Surrogate-model predictions

When Ca on Hf's site next to Mg on Hf's site in HfO2 (Pca21) is calculated with estimated DFT-HSE06, the binding energy (positive if they attract) (Ca_Hf(0) + Mg_Hf(0) → Ca_Hf–Mg_Hf(0)) is 1.32 eV.